Neural-network predictions for materials that may not exist (not simulated directly).

- Na2AgIn2 intermetallic (space group No. 71): ML-r²SCAN imaginary permittivity ε″ at 633 nm 16.9
- Sb6GaBi4 (space group No. 15): ML-r2SCAN+rVV10 imaginary permittivity ε″ at 633 nm 30.4
- hafnium phosphide (HfP2) (space group No. 11): ML-r2SCAN+rVV10 imaginary permittivity ε″ at 633 nm 14.9
- tin bismuth niobium selenide (Sn6BiNb2Se3) (space group No. 12): ML-r2SCAN+rVV10 imaginary permittivity ε″ at 633 nm 24.7
- NbCoNiIn (space group F-43m): ML-r²SCAN imaginary permittivity ε″ at 633 nm 21.5
- Ca5Zn3In15Ir2 intermetallic (space group No. 216): ML-r²SCAN imaginary permittivity ε″ at 633 nm 25.8
- Mg2Ni2Y intermetallic (space group No. 127): ML-r²SCAN imaginary permittivity ε″ at 633 nm 20.4
- neodymium iridium arsenide (NdIrAs) (space group No. 129): ML-r²SCAN imaginary permittivity ε″ at 633 nm 15.1
- La3Zn7NiRh2 intermetallic (space group No. 12): ML-r²SCAN imaginary permittivity ε″ at 633 nm 19.8
- MgCu7Pd4 intermetallic (space group No. 164): ML-r²SCAN imaginary permittivity ε″ at 633 nm 14.1
- MgPdZn2 intermetallic (space group No. 139): ML-r²SCAN imaginary permittivity ε″ at 633 nm 23.1
- CoPt5 intermetallic (space group No. 10): ML-r²SCAN imaginary permittivity ε″ at 633 nm 24.6
- Y4Pt3 intermetallic (space group No. 166): ML-r²SCAN imaginary permittivity ε″ at 633 nm 11.9
- Ba5NSi2 (space group No. 156): ML-r²SCAN imaginary permittivity ε″ at 633 nm 9.7
- NbSn intermetallic (space group No. 221): ML-r²SCAN imaginary permittivity ε″ at 633 nm 19.4
- Ga9Ge2Sb18AsOs6 (space group P4/mmm): ML-r²SCAN imaginary permittivity ε″ at 633 nm 20.3
- nickel lithium germanide (NiLiGe2) (space group No. 166): ML-r²SCAN imaginary permittivity ε″ at 633 nm 17.0
- Ti6Ni16Zn7 intermetallic (space group No. 225): ML-r²SCAN imaginary permittivity ε″ at 633 nm 25.2
- W5Al intermetallic (space group No. 129): ML-r²SCAN imaginary permittivity ε″ at 633 nm 28.8
- CaAuSb (space group Imm2): ML-r²SCAN imaginary permittivity ε″ at 633 nm 16.3
- SnNbMg2 (space group P4/mmm): ML-r²SCAN imaginary permittivity ε″ at 633 nm 16.3
- ScRhSeAg (space group No. 216): ML-r²SCAN imaginary permittivity ε″ at 633 nm 11.9
- Sr2Mg3Zn40Cu12Au8 (space group Pmm2): ML-r²SCAN imaginary permittivity ε″ at 633 nm 20.4
- Ca2RuZn2 intermetallic (space group No. 71): ML-r²SCAN imaginary permittivity ε″ at 633 nm 16.2
- Ti8Fe2Co5Cu5 intermetallic (space group No. 129): ML-r²SCAN imaginary permittivity ε″ at 633 nm 22.6
- Zn6Sc5Au intermetallic (space group No. 65): ML-r²SCAN imaginary permittivity ε″ at 633 nm 18.1
- ScAu8Zn4 intermetallic (space group No. 139): ML-r²SCAN imaginary permittivity ε″ at 633 nm 15.1
- GdRhGa3 intermetallic (space group No. 221): ML-r²SCAN imaginary permittivity ε″ at 633 nm 22.0
- MgAg9Ga2 intermetallic (space group No. 123): ML-r²SCAN imaginary permittivity ε″ at 633 nm 6.7
- Hf2IrGa intermetallic (space group No. 38): ML-r²SCAN imaginary permittivity ε″ at 633 nm 20.9
- MgPtPd4 intermetallic (space group No. 63): ML-r²SCAN imaginary permittivity ε″ at 633 nm 20.0
- Ba5Sr intermetallic (space group No. 65): ML-r²SCAN imaginary permittivity ε″ at 633 nm 8.1